Properties predicted by machine learning for real and hypothetical materials (not simulated directly).

Calculations on DyBO3 [C2/c] (temperature: 300) with ML-r²SCAN yield a mean lattice thermal conductivity with one isotope of each element at 300 K by the Boltzmann equation in r2SCAN of 6.3 W/(m K).